# ML estimates for known or invented materials (not simulated directly)

## SrCaGe [Pnma, #62], Li substituting for Ca
ML-r2SCAN with HSE06 band edges results
remark: further charges may be stable
transition level above valence band (0/-1): 0.0 eV

## KSi2As3 [C2/c], Si on As's site
ML-r2SCAN with HSE06 band edges results
remark: further charges may be stable
transition level above valence band (0/-1): 0.4 eV

## SnO2 [Pbcn, #60], N substituting for O
ML-r2SCAN with HSE06 band edges results
remark: further charges may be stable
transition level above valence band (0/-1): 2.8 eV

## CaZn7Sn16O40 [Fmm2, #42], interstitial O
ML-r2SCAN with HSE06 band edges results
remark: further charges may be stable
transition level above valence band (0/-1): 2.4 eV

## AlTe [R-3m], Al vacancy
ML-HSE results
remark: further charges may be stable
transition level above valence band (0/-1): 0.2 eV

## Ba2ZrO4 [I4/mmm, #139], Fe substituting for Zr
ML-r2SCAN with HSE06 band edges results
remark: further charges may be stable
transition level above valence band (0/-1): 1.8 eV

## AlB4O6N [R-3c], Ni on Al's site
ML-HSE results
remark: further charges may be stable
transition level above valence band (0/-1): 1.4 eV

## Cd3BeTe4 [P-43m, #215], Ag substituting for Cd
ML-HSE results
remark: further charges may be stable
transition level above valence band (0/-1): 0.2 eV